Surrogate-model predictions

{"formula": "orthorhombic Zr3AlN(001) covered by cubic ScSb(100)", "xc": "ML-estimated r2SCAN+rVV10", "interface separation energy [J m-2]": 2.05}
{"formula": "cubic Pt(110) covered by hexagonal PtSn(10-10)", "xc": "ML-estimated r2SCAN+rVV10", "interface separation energy [J m-2]": 3.57}
{"formula": "hexagonal Ta2AlC(0001) covered by cubic Co2MnGe(111)", "xc": "ML-estimated r2SCAN+rVV10", "interface separation energy [J m-2]": 5.38}
{"formula": "orthorhombic ZrPtGe(001) covered by orthorhombic AuSn4(010)", "xc": "ML-estimated r2SCAN+rVV10", "interface separation energy [J m-2]": 2.13}